These calculated values have been blurred a little, so none is exact

Calculations on interstitial Ca diffusion in Al2O3 (C2/m) (θ-phase, charge +2) with approximate r2SCAN yield a rate-limiting migration barrier (along [0 1 0]) of 0.65 eV.